Machine-learning estimates, not calculations

According to surrogate r²SCAN+rVV10, cubic ScNiSb(110)/α-SrTa2O6(001) has a work of separation of 1.32 J/m². According to surrogate r²SCAN+rVV10, I41/amd YSi2(001) on P-3m1 SrZn2P2(10-11) (remark: this method failed a lab check: work of separation) has a work of separation of 0.88 J/m². According to surrogate r²SCAN+rVV10, P6/mmm YB2(10-11) on Pm-3m YPt3(111) has a work of separation of 3.02 J/m². According to surrogate r²SCAN+rVV10, P63/mmc Be(0001) on P-31m CaSb2O6(11-20) (remark: this method failed a lab check: work of separation) has a work of separation of 3.52 J/m². According to surrogate r²SCAN+rVV10, cubic CeO2(110)/perovskite YScO3(100) has a work of separation of 1.56 J/m². According to surrogate r²SCAN+rVV10, hexagonal Ru(10-11)/cubic HoTl(110) has a work of separation of 3.73 J/m². According to surrogate r²SCAN+rVV10, orthorhombic KAuO2(010)/cubic Si(100) has a work of separation of 0.35 J/m². According to surrogate r²SCAN+rVV10, cubic GaAs(111)B/α-BaCu2S2(101) has a work of separation of 0.96 J/m².